crystal	theory	remark	reversible work per unit area to separate the interface into two free surfaces [J/m^2]
Pt₃Sn(111) deposited on B-ended aluminium diboride-structured NbB₂(0001)	ML-r2SCAN+rVV10	this method failed a lab check	2.97
Al(111) deposited on Ti-ended Mn5Si3-structured Ti₅Si₃(0001)	ML-r2SCAN+rVV10	this method failed a lab check	2.75
TiN(001) deposited on Sn-ended orthorhombic perovskite-structured SrSnO₃(010)	ML-r2SCAN+rVV10	this method failed a lab check	2.52
Tl(0001) deposited on Ga₂O₃(0001) (corundum type)	ML-r2SCAN+rVV10	this method failed a lab check	0.81